A fitted model's guesses

With ML-r2SCAN+rVV10, we obtain for Sn5H13ClN2O2 (space group P2_1) a single-crystal elastic constant C11 of 27 GPa.
With ML-r2SCAN, we obtain for In16GePd21Pt2 (space group P-1) an interband ε_2 at 3 eV of 9.